Output of a DFT surrogate for possibly hypothetical materials.

| Compound | Symmetry | Functional | Heat of formation [eV/atom] |
|---|---|---|---|
| Cd<sub>7</sub>Nb<sub>3</sub>ScTh<sub>6</sub> | Pm-3n | ML-DFT (r2SCAN) | -0.10 |